Estimated by a model fitted to DFT

ML-estimated HSE06 hybrid DFT gives the chlorine-gold pair (Cl_i–Au_Si) in elemental silicon-I a binding energy (positive if they attract) (Fermi level at the valence band's top) of 0.67 eV.
ML-predicted HSE06 hybrid DFT gives the titanium-copper pair (TiZr–CuSi) in zirconium orthosilicate (ZrSiO4) (I41/amd) a binding energy (positive if they attract) (Cu_Si(-2) + Ti_Zr(0) → Cu_Si–Ti_Zr(-2)) of 0.5 eV.